{"compound": "CuAu(101)/B-terminated NbB2(0001) (aluminium diboride type)", "method": "ML-r2SCAN+rVV10", "remark": "this method failed a lab check", "W_sep [J/m²]": 2.75}
{"compound": "BaMg4S2", "space_group": "P42/mnm, #136", "system": "(100) slab", "method": "ML-r2SCAN", "γ_surf [J/m²]": 0.60}
{"compound": "GdHfO3", "space_group": "Pnma, #62", "system": "(100) slab", "method": "ML-RPBE", "ΔE_N (RPBE) [eV]": -1.14}
{"compound": "Na2WSe4", "space_group": "I-42m, #121", "system": "(001) slab", "method": "ML-r2SCAN+rVV10", "ionisation energy [eV]": 5.80}
{"compound": "TaZn2Fe3Ge2N8", "space_group": "R3, #146", "method": "ML-r2SCAN", "shear modulus G [GPa]": 63}
{"compound": "Hg solute in W at 400 K", "method": "ML-r2SCAN", "free energy of solute segregation to grain boundaries [eV]": -1.79}
{"compound": "NiSc2O4", "space_group": "Fd-3m", "method": "ML-r2SCANh", "estimated energy band gap [eV]": 3.77}
{"compound": "CaNiSnN2", "space_group": "R3m, #160", "system": "migration of the tin vacancy, ion charge: 2, path: the easiest", "method": "ML-r2SCAN on a learned potential's paths", "migration energy [eV]": 1.34}